These calculated values have been blurred a little, so none is exact

baddeleyite-type HfO₂, Sc_Hf–F_O pair
functional: approximate hybrid DFT (HSE06)
binding energy (positive means attraction) for neutral defects: 5.59 eV